compound, functional, remark, result
monoclinic hafnium trisulfide (001)/tetragonal copper indium sulfide (110) interface, ML-r2SCAN+rVV10 with HSE06 band edges, -, valence-band offset (HfS3 minus CuInS2) -1.07 eV
P31c Si3N4(10-10) on P4mm BaTiO3(100), ML-r2SCAN+rVV10 with HSE06 band edges, -, valence-band offset (Si3N4 minus BaTiO3) 1.35 eV
F-43m GaSb(110) on P21/c BaO2H2(001), ML-r2SCAN+rVV10 with HSE06 band edges, -, valence-band offset (GaSb minus BaO2H2) 2.93 eV
orthorhombic gold(III) oxide (010)/orthorhombic magnesium tetraboride (100) interface, ML-r2SCAN+rVV10 with HSE06 band edges, -, valence-band offset (Au2O3 minus MgB4) -1.89 eV
cubic platinum diphosphide (110)/cubic copper tantalum sulfide (110) interface, ML-r2SCAN+rVV10 with HSE06 band edges, -, valence-band offset (PtP2 minus Cu3TaS4) 0.38 eV
Fm-3m HgF2(110) on C2/c Ba2ZnO3(001), ML-r2SCAN+rVV10 with HSE06 band edges, -, valence-band offset (HgF2 minus Ba2ZnO3) -1.64 eV
"hexagonal silicon nitride (0001)/orthorhombic Sr3Sn2O7(100) interface, lattice match 2", ML-r2SCAN+rVV10 with HSE06 band edges, -, valence-band offset (Si3N4 minus Sr3Sn2O7) 2.19 eV
tetragonal zinc germanium arsenide (110)/rhombohedral calcium cyanamide (01-12) interface, ML-r2SCAN+rVV10 with HSE06 band edges, -, valence-band offset (ZnGeAs2 minus CaCN2) 2.22 eV
P4/nmm SnO(001) on Fm-3m CeO2(111), ML-r2SCAN+rVV10 with HSE06 band edges, -, valence-band offset (SnO minus CeO2) 2.27 eV
hexagonal molybdenum diselenide (0001)/tetragonal Si3Ge(112) [diamond structure (110)] interface, ML-r2SCAN+rVV10 with HSE06 band edges, -, valence-band offset (MoSe2 minus Si3Ge) -0.22 eV
Pca21 ZrO2(100) on R-3m RbTbSe2(0001), ML-r2SCAN+rVV10 with HSE06 band edges, 4f levels left out, valence-band offset (ZrO2 minus RbTbSe2) -4.94 eV
hexagonal molybdenum disulfide (0001)/trigonal GST(0001) interface, ML-r2SCAN+rVV10 with HSE06 band edges, -, valence-band offset (MoS2 minus Ge2Sb2Te5) -0.91 eV
hexagonal lithium arsenide (10-10)/t-ZrO2(101) interface, ML-r2SCAN+rVV10 with HSE06 band edges, -, valence-band offset (Li3As minus ZrO2) 3.95 eV
orthorhombic PtGeSe(010)/polar orthorhombic zirconia(110) interface, ML-r2SCAN+rVV10 with HSE06 band edges, -, valence-band offset (PtGeSe minus ZrO2) 1.67 eV
"rhombohedral cesium oxide (0001)/rhombohedral indium monoselenide (0001) interface, lattice match 2", ML-r2SCAN+rVV10 with HSE06 band edges, -, valence-band offset (Cs2O minus InSe) 0.93 eV
rhombohedral barium hexafluorostannate (11-20)/B3 aluminum antimonide (111)B interface, ML-r2SCAN+rVV10 with HSE06 band edges, -, valence-band offset (BaSnF6 minus AlSb) -6.59 eV
monoclinic magnesium tungstate (010)/rhombohedral yttrium oxyfluoride (0001) interface, ML-r2SCAN+rVV10 with HSE06 band edges, -, valence-band offset (MgWO4 minus YOF) -0.35 eV
rhombohedral KNdTe2(10-14)/tetragonal Cu2HgGeS4(001) interface, ML-r2SCAN+rVV10 with HSE06 band edges, 4f levels left out, valence-band offset (KNdTe2 minus Cu2HgGeS4) 0.23 eV
cubic barium telluride (100)/rhombohedral Y6WO12(01-12) interface, ML-r2SCAN+rVV10 with HSE06 band edges, -, valence-band offset (BaTe minus Y6WO12) 2.52 eV
I41/amd GdVO4(100) on R-3m GeSb2Te4(0001), ML-r2SCAN+rVV10 with HSE06 band edges, 4f levels left out, valence-band offset (GdVO4 minus GeSb2Te4) -3.77 eV
Fm-3m BaF2(111) on Cmcm Ta3N5(110), ML-r2SCAN+rVV10 with HSE06 band edges, -, valence-band offset (BaF2 minus Ta3N5) -4.48 eV
Cmc21 Bi2GeO5(100) on Pbcn CaNb2O6(100), ML-r2SCAN+rVV10 with HSE06 band edges, -, valence-band offset (Bi2GeO5 minus CaNb2O6) -0.26 eV
orthorhombic ruthenium diphosphide (010)/monoclinic lutetium niobate (010) interface, ML-r2SCAN+rVV10 with HSE06 band edges, -, valence-band offset (RuP2 minus LuNbO4) 3.01 eV
cubic calcium selenide (100)/cubic gallium phosphide (110) interface, ML-r2SCAN+rVV10 with HSE06 band edges, -, valence-band offset (CaSe minus GaP) -0.23 eV
R-3c GaF3(01-12) on Pm-3m BaSnO3(100), ML-r2SCAN+rVV10 with HSE06 band edges, -, valence-band offset (GaF3 minus BaSnO3) -4.72 eV
Pnma SrHfO3(001) on I-4 ZnAl2Te4(100), ML-r2SCAN+rVV10 with HSE06 band edges, -, valence-band offset (SrHfO3 minus ZnAl2Te4) -1.39 eV
Fm-3m CaF2(110) on P3121 Te(10-10), ML-r2SCAN+rVV10 with HSE06 band edges, -, valence-band offset (CaF2 minus Te) -4.44 eV
C-type lutetium pyrosilicate (010)/hexagonal molybdenum ditelluride (0001) interface, ML-r2SCAN+rVV10 with HSE06 band edges, -, valence-band offset (Lu2Si2O7 minus MoTe2) -1.52 eV
chalcopyrite magnesium germanium arsenide (001)/monoclinic CuNbO3(110) interface, ML-r2SCAN+rVV10 with HSE06 band edges, -, valence-band offset (MgGeAs2 minus CuNbO3) 1.24 eV
monoclinic indium germanate (110)/tetragonal InGaSb2(100) [zincblende (110)] interface, ML-r2SCAN+rVV10 with HSE06 band edges, -, valence-band offset (In2Ge2O7 minus InGaSb2) -3.68 eV
orthorhombic silicon disulfide (110)/P-AuBr(001) interface, ML-r2SCAN+rVV10 with HSE06 band edges, -, valence-band offset (SiS2 minus AuBr) -1.16 eV
F-43m AgI(100) on P212121 BaSiO3(001), ML-r2SCAN+rVV10 with HSE06 band edges, -, valence-band offset (AgI minus BaSiO3) 1.69 eV